Calculated results with some random noise added

Compound & Space group & System & Functional & Remark & Result \\
\hline
bixbyite In2O3 & Ia-3 & F replacing an O atom next to a vacant In site & approximate HSE06 & the host may rearrange around F_O–v_In(+2); the host may rearrange around F_O–v_In(+1) & ε(+2/+1) above the valence band maximum 0.8 eV \\
wurtzite AlN & P63mc & nearest-neighbour pair of the Li-on-Al substitution and the Sc-on-Al substitution & approximate HSE06 & - & E(+1/0) − E_VBM 0.05 eV \\
silicon & - & Si vacancy and P at a site normally held by Si side by side & approximate HSE06 & - & transition level above valence band (0/-1) 0.88 eV \\
monoclinic HfO2 & - & nearest-neighbour configuration of N at a site normally held by O and C occupying one O site & approximate HSE06 & a level of C_O–N_O may be missing & +1/-3 charge-state transition energy above the VBM 3.42 eV \\
4H-carborundum & - & pair made of vanadium replacing Si and interstitial F & approximate hybrid DFT (HSE06) & - & transition level above valence band (+1/0) 0.67 eV \\
HfZrO4 & Pc & substitutional Y on the Hf site and substitutional Sr on the Hf site side by side, an ordered alloy & approximate HSE06 & - & transition level above valence band (0/-1) 1.07 eV \\
monoclinic ZrO2 & - & Si atom occupying a Zr site paired with a missing O atom & approximate HSE06 & - & thermodynamic 0/-1 level above the valence band 4.42 eV \\
sapphire (Al2O3) & - & F on O's site next to La on Al's site & approximate HSE06 & - & ε(+2/+1) above the valence band maximum 0.81 eV \\
beta-Ga2O3 & C2/m & nearest-neighbour configuration of the S-on-O substitution and Mg substituting for Ga & approximate HSE06 & - & ε(+1/-1) above the valence band maximum 2.15 eV \\
α-quartz SiO2 & P3221 & As on Si's site next to C on O's site & approximate HSE06 & As_Si–C_O can rearrange into a lower defect & 0/-1 level, VBM-referenced 5.43 eV \\
zinc-blende ZnSe & F-43m & nearest-neighbor pair of a vacant Se site and Li replacing a Zn atom & approximate HSE06 & - & position of the +1/-1 level above the VBM 2.07 eV \\
2H-MoS2 & - & nearest-neighbor pair of fluorine at a sulfur site and chlorine at a sulfur site & approximate HSE06 & - & transition level above valence band (+1/0) 0.9 eV \\